Surrogate-model predictions

With ML-HSE06 hybrid DFT, we obtain for a nitrogen–iron defect pair (N_C–Fe_i) in 4H-SiC [P6_3mc, no. 186] (remark: shallow levels aren't counted) a transition level below conduction band (+1/0) of 0.12 eV.

With ML-predicted HSE06 hybrid DFT, we obtain for molybdenum replacing silicon neighboring a vanadium interstitial in zircon-type ZrSiO4 a binding energy (positive if they attract) (Mo_Si(-1) + vanadium_i(-1) → Mo_Si–vanadium_i(-2)) of 1.47 eV.

Calculations on a boron–lithium defect pair (B_Ga–Li_i) in β-Ga2O3 [C2/m, no. 12] with ML-estimated HSE06 hybrid DFT yield a binding energy (positive if they attract) (between neutral defects) of 0.5 eV.

With ML-estimated HSE06 hybrid DFT, we obtain for a nickel–sodium defect pair (Ni_Cd–Na_i) in zinc-blende CdTe a binding energy (positive if they attract) (Ni_Cd(0) + Na_i(+1) → Ni_Cd–Na_i(+1)) of 0 eV.

Calculations on La on Ge's site next to Ni on Ge's site in zinc-blende SiGe [F-43m] (an ordered alloy) with estimated HSE06 hybrid DFT (remark: shallow levels aren't counted) yield a transition level above valence band (-1/-2) of 0.91 eV.

Calculations on diffusion of interstitial carbon in bixbyite Sc2O3 (q=+2) with ML-predicted r2SCAN meta-GGA yield a migration barrier of 1.77 eV.

Calculations on a nickel–vacancy defect pair (NiAl–VAl) in wurtzite AlN with surrogate HSE06 hybrid DFT (remark: shallow levels aren't counted) yield a transition level above valence band (+2/+1) of 0.05 eV.

Calculations on C on Te's site next to a vacancy of Zn in ZnTe [F-43m] with ML-estimated HSE06 hybrid DFT (remark: shallow levels aren't counted) yield a transition level above valence band (0/-1) of 0.44 eV.

With ML-predicted HSE06 hybrid DFT, we obtain for an iodine–indium defect pair (IN–InGa) in wurtzite GaN a binding energy (positive if they attract) (I_N(+2) + In_Ga(0) → I_N–In_Ga(+2)) of -0.07 eV.

With estimated HSE06 hybrid DFT, we obtain for a sulfur–scandium defect pair (SN–ScB) in cubic BN (remark: shallow levels aren't counted) a transition level above valence band (0/-1) of 5.68 eV.

Calculations on an aluminum–scandium defect pair (AlGa–ScGa) in CuAu-type InGaAs2 (an ordered alloy) with ML-HSE06 hybrid DFT yield a binding energy (positive if they attract) (Fermi level at mid-gap) of -0.03 eV.

Calculations on a hafnium–sodium defect pair (Hf_Al–Na_i) in rhombohedral perovskite LaAlO3 with ML-predicted HSE06 hybrid DFT (remark: shallow levels aren't counted) yield a transition level above valence band (+2/0) of 5.33 eV.

Calculations on As on O's site next to Li on Hf's site in HfO2 [Pca21] with ML-HSE06 hybrid DFT yield a binding energy (positive if they attract) (between neutral defects) of 6 eV.

With ML-HSE06 hybrid DFT, we obtain for a sodium–tin defect pair (NaSi–SnSi) in α-quartz SiO2 [P3_221, no. 154] a binding energy (positive if they attract) (Na_Si(-3) + Sn_Si(0) → Na_Si–Sn_Si(-3)) of 0.23 eV.

Calculations on Si on Zr's site next to Sn on Zr's site in monoclinic ZrO2 [P21/c] with estimated HSE06 hybrid DFT yield a binding energy (positive if they attract) (Si_Zr(+1) + Sn_Zr(0) → Si_Zr–Sn_Zr(+1)) of 0.31 eV.

Calculations on a carbon–tin defect pair (CAl–SnAl) in α-Al2O3 with ML-predicted HSE06 hybrid DFT (remark: shallow levels aren't counted) yield a transition level above valence band (+2/+1) of 4.38 eV.

With ML-predicted HSE06 hybrid DFT, we obtain for migration of the Br_O–V_O pair in zircon-type HfSiO4 (q=+1) a migration barrier of 4.34 eV.

With surrogate HSE06 hybrid DFT, we obtain for a lithium–vacancy defect pair (LiY–VO) in C-type Y2O3 (remark: shallow levels aren't counted) a transition level above valence band (0/-1) of 4.02 eV.

Calculations on a chromium interstitial neighboring a vanadium interstitial in zinc-blende AlAs [F-43m, no. 216] with surrogate HSE06 hybrid DFT yield a binding energy (positive if they attract) (Cr_i(+1) + vanadium_i(+1) → Cr_i–vanadium_i(+2)) of 0.22 eV.

Calculations on S on P's site next to interstitial Be in zinc-blende GaP [F-43m] with ML-predicted HSE06 hybrid DFT yield a binding energy (positive if they attract) (Fermi level at mid-gap) of 0.05 eV.

Calculations on a silver–nitrogen defect pair (AgSi–NSi) in diamond cubic Si [Fd-3m, no. 227] with surrogate HSE06 hybrid DFT yield a binding energy (positive if they attract) (Ag_Si(0) + N_Si(0) → Ag_Si–N_Si(0)) of 1.88 eV.

With ML-estimated r2SCAN meta-GGA, we obtain for migration of the B_Co–V_Co pair in fluorite-type CoSi2 a migration barrier of 2.47 eV.

Calculations on a chlorine–titanium defect pair (ClO–TiMg) in B1 MgO with ML-HSE06 hybrid DFT (remark: shallow levels aren't counted) yield a transition level above valence band (+2/+1) of 4.17 eV.

Calculations on oxygen replacing arsenic neighboring a vanadium interstitial in zinc-blende GaAs [F-43m, no. 216] with ML-estimated HSE06 hybrid DFT yield a binding energy (positive if they attract) (between neutral defects) of 1.52 eV.

With surrogate HSE06 hybrid DFT, we obtain for a lutetium–oxygen defect pair (Lu_In–O_i) in cubic In2O3 a binding energy (positive if they attract) (Lu_In(0) + O_i(-2) → Lu_In–O_i(-2)) of 0.47 eV.

Calculations on Sc on Zn's site next to a vacancy of Se in zinc-blende ZnSe [F-43m] with ML-estimated HSE06 hybrid DFT yield a binding energy (positive if they attract) (Sc_Zn(+1) + v_Se(-2) → Sc_Zn–v_Se(-1)) of 1.43 eV.

With ML-predicted HSE06 hybrid DFT, we obtain for a vacancy–lithium defect pair (V_Zn–Li_i) in B4 ZnO a binding energy (positive if they attract) (between neutral defects) of 3.62 eV.

Calculations on migration of the Bi_C–V_C pair in diamond-cubic C (q=+1) with surrogate r2SCAN meta-GGA yield a migration barrier of 11.35 eV.

Calculations on Al on Si's site next to Ga on Si's site in beta-Si3N4 [P63/m] with surrogate HSE06 hybrid DFT (remark: shallow levels aren't counted) yield a transition level above valence band (0/-1) of 0.65 eV.

With ML-HSE06 hybrid DFT, we obtain for a tungsten–chromium defect pair (W_La–Cr_i) in hexagonal La2O3 a binding energy (positive if they attract) (Fermi level at the conduction band's bottom) of 1.16 eV.

Calculations on a zinc–fluorine defect pair (Zn_Be–F_i) in wurtzite BeO [P6_3mc, no. 186] with surrogate HSE06 hybrid DFT yield a binding energy (positive if they attract) (Fermi level at the valence band's top) of -0.51 eV.

With ML-predicted HSE06 hybrid DFT, we obtain for a nitrogen–tungsten defect pair (NGe–WGe) in diamond-cubic Ge [Fd-3m, no. 227] a binding energy (positive if they attract) (between neutral defects) of 1.86 eV.